Within ML-DFT-PBEsol, Rh4La2AsP3 in P-4m2 is found to have an enthalpy of formation of -1.1 eV atom⁻¹.
Within ML-DFT-HSE06, ZnCaBaS3 in Cmcm is found to have an electronic dielectric constant of 4.7.
FeGaMnMgO6 in R3 was studied in ML-r2SCAN+U, where its bulk modulus B0 equals 203 GPa.
crystalline Zr3HfN4 on amorphous Al2O3 was studied in ML-DFT-r2SCAN (remark: a learned potential made the glass), where its unrelaxed work of separation equals 1.3 J/m².
Within ML-DFT-r2SCAN, VMgB4 in P6/mmm is found to have a predicted band gap of 0.0 eV.
Within ML-DFT-HSE06, GaRhYTi in F-43m is found to have a predicted band gap of 0.0 eV.
Within ML-r2SCAN+rVV10, amorphous 42.1P2O5·33.3Y2O3·24.6HfO2 (remark: a learned potential made the glass) is found to have an energy of formation ΔEf of -3.2 eV atom⁻¹.
Sn2Al6Zn3 in P1 was studied in ML-DFT-r2SCAN, where its Drude plasma frequency equals 7.2 eV.
Interstitial Co in RuCr2Se4 in P-1 (in the growth that favours it most) was studied in ML-r2SCAN with HSE06 band edges (remark: further charges may be stable), where its defect formation enthalpy with the Fermi energy at midgap equals 1.1 eV.
The (201) surface of LuBa2O2(BO3) in Pbam was studied in ML-r2SCAN+rVV10, where its specific surface energy equals 1.0 J/m².
The (11-26) surface of SnNaI3 in R3c was studied in ML-DFT-r2SCAN, where its specific surface energy equals 0.1 J/m².
tetragonal Si3Ge(112) [diamond structure (110)] on tetragonal SrO2(001) was studied in ML-r2SCAN+rVV10 with HSE06 band edges, where its VBO (Si3Ge − SrO2) equals 1.3 eV.
Within ML-r2SCAN+D3, a-Ge31Si30S39 (remark: a learned potential made the glass) is found to have a per-atom formation energy of -0.2 eV atom⁻¹.
a Ga0.9Zr0.1O1.13N0.28/GaN stack was studied in ML-r2SCAN with hybrid band edges (remark: a learned potential made the glass; this method failed a lab check), where its CBO (Ga0.9Zr0.1O1.13N0.28 − GaN) equals 0.3 eV.
Within ML-DFT-r2SCAN, AgPt5Ba12 in C2/m is found to have a Drude plasma frequency of 2.1 eV.
The (110) surface of Ga4NiEr2Ge2 in I4/mmm was studied in an ML model of the study of adsorption in HSE06 (starting from r2SCAN+rVV10's structures), where its energy of adsorption of CO from the Heyd–Scuseria–Ernzerhof (HSE06) functional equals -1.3 eV.
Within an ML model of a learned potential, a-Ge31Si35S34 is found to have a ρ of 3.1 g/cm3.
the SrCl2O4 bilayer was studied in ML-r2SCAN+rVV10 (remark: this method failed a lab check), where its reversible work of separation per unit interface area equals 0.32 J/m².
In0.9375Al0.0625As0.1875P0.8125/In0.875Ga0.125P on InP(110) was studied in ML-HSE06+SOC (remark: this method failed a lab check), where its VBO (In0.9375Al0.0625As0.1875P0.8125 − In0.875Ga0.125P) equals 0.1 eV.
a-Zr42Sb25Se33 was studied in ML-r2SCAN+rVV10 (remark: a learned potential made the glass), where its ρ equals 6.0 g/cm3.
Within ML-r2SCAN+rVV10, the Sb(01-12)–monolayer GaSe interface is found to have an unrelaxed work of separation W_sep of 0.3 J/m².
Sn4In in Fmmm was studied in ML-DFT-r2SCAN, where its predicted band gap equals 0.0 eV.
BeTe(110) covered by LaZn was studied in ML-r2SCAN with HSE06 band edges (remark: this method failed a lab check), where its Schottky barrier Φn equals 1.1 eV.
Within ML-DFT-r2SCAN, the (221) surface of GaY3Ge in Pm-3m is found to have a specific surface energy of 1.2 J/m².